Surrogate-model predictions

ML-HSE06 hybrid DFT predicts that the rhenium–tantalum complex (Re_Hf–Ta_Hf) in monoclinic HfO2 has a binding energy Eb for (Re_Hf–Ta_Hf)^••• formed from Re_Hf^•• + Ta_Hf^• (energy released on pairing) of -0.35 eV.